Machine-learning estimates, not calculations

ML-HSE06 gives an interstitial Fe atom directly beside Ni at an interstitial site in c-Si (remark: shallow levels aren't counted) a transition level below conduction band (+1/0) of 0.4 eV.
ML-HSE06 predicts that a nearest-neighbor pair of interstitial F and interstitial Cr in 3C-GaP (remark: shallow levels aren't counted) has a +1/0 thermodynamic level below the CBM of 1.67 eV.
ML-HSE06 gives substitutional Ta on the Ga site in the first coordination shell of Ni at an interstitial site in β-Ga2O3 (remark: shallow levels aren't counted) a transition level below conduction band (+3/+2) of 1.84 eV.
ML-estimated HSE06 gives scandium on the silicon site paired with a chlorine atom at an interstitial site in 4H-SiC (remark: shallow levels aren't counted) a 0/-2 transition level relative to the CBM (downward) of 0.33 eV.
ML-predicted HSE06 gives aluminum at a silicon site next to a sulfur atom occupying a nitrogen site in β-Si3N4 (remark: shallow levels aren't counted) a CBM-referenced depth of ε(+1/0) of 5.62 eV.
ML-predicted HSE06 gives Be on La's site next to interstitial Li in hexagonal La2O3 (P-3m1) (remark: shallow levels aren't counted) a E_C − ε(+2/+1) of 4.39 eV.
estimated HSE06 gives C on O's site next to Se on O's site in fluorite CeO2 (remark: shallow levels aren't counted) a 0/-2 thermodynamic level below the CBM of 0.47 eV.
ML-estimated HSE06 predicts that the W_Hf-Cu_i complex in monoclinic HfO2 (remark: shallow levels aren't counted) has a E_C − ε(+2/+1) of 2.45 eV.
ML-predicted HSE06 gives a nearest-neighbor pair of interstitial copper and an extra, interstitial carbon atom in diamond (remark: shallow levels aren't counted) a transition level below conduction band (+1/0) of 3.43 eV.
ML-HSE06 predicts that interstitial Cr paired with Li on the Ge sublattice at nearest-neighbour distance in quartz-type GeO2 (remark: shallow levels aren't counted) has a -1/-2 transition level relative to the CBM (downward) of 1.4 eV.
ML-estimated HSE06 predicts that substitutional Ag on the Ge site paired with the Si_Ge substitutional defect at nearest-neighbour distance in diamond-cubic Ge (Fd-3m) (remark: shallow levels aren't counted) has a transition level below conduction band (0/-1) of 0.6 eV.
surrogate HSE06 predicts that the Mg_Hf-Ta_Zr pair in HfZrO4 (Pc) (an ordered alloy) (remark: shallow levels aren't counted) has a ε(-2/-3) measured down from the conduction band edge of 0.18 eV.
estimated HSE06 predicts that a fluorine atom occupying an oxygen site paired with tantalum on the aluminum site in sapphire (Al2O3) (remark: shallow levels aren't counted) has a 0/-1 level below the conduction band minimum of 1.55 eV.
surrogate HSE06 predicts that one H atom in an interstitial position with substitutional Cu on the Ca site as its nearest neighbour in CaF2 (Fm-3m) (remark: shallow levels aren't counted) has a ε(+1/0) measured down from the conduction band edge of 6.58 eV.
ML-estimated HSE06 gives a complex of a N interstitial and an extra, interstitial Zn atom in wurtzite ZnO (P63mc) (remark: shallow levels aren't counted) a ε(+2/+1) measured down from the conduction band edge of 2.14 eV.
estimated HSE06 gives the Ge_B-Ta_B pair in bulk hexagonal BN (remark: shallow levels aren't counted) a ε(0/-1) measured down from the conduction band edge of 1.62 eV.